Predictions of a model fitted to DFT for real and hypothetical materials:

1. Na2O11V4 (No. 167): ML-r²SCAN ε(0) 40.2
2. GeHf2O8Th (No. 121): ML-HSE ε(0) 24.0
3. NbO5Ta (No. 14): ML-r2SCANh ε(0) 40.0
4. S4SiSn2Zn (No. 121): ML-r²SCAN ε(0) 28.4
5. ClCs5F4 (No. 12): ML-r²SCAN ε(0) 7.5
6. HgSe2Zn (No. 122): ML-r2SCAN and r2SCAN+rVV10 ε(0) 15.9
7. Be4C3MgNPZn4 (No. 164): ML-r2SCANh ε(0) 21.2
8. Be4O8U (No. 15): ML-r2SCAN+U and HSE06 ε(0) 10.8
9. Al8CoO16Zn3 (No. 115): ML-r2SCAN+U and HSE06 ε(0) 8.5
10. LaAl4C3N (Cm): ML-r²SCAN ε(0) 25.5
11. Dy2(TeO4)3 (Pbcn): ML-HSE ε(0) 8.3
12. YBi2O4Cl (C2): ML-r²SCAN ε(0) 25.7
13. K4MgCl3F3 (P-1): ML-r2SCAN and r2SCAN+rVV10 ε(0) 5.98
14. As3Na5S10Y2 (No. 164): ML-r²SCAN ε(0) 21.8
15. Mg3Tl3Sb7Se15 (P213): ML-r2SCAN and r2SCAN+rVV10 ε(0) 33.0
16. Ga2S2Se (No. 160): ML-r2SCAN and r2SCAN+rVV10 ε(0) 9.9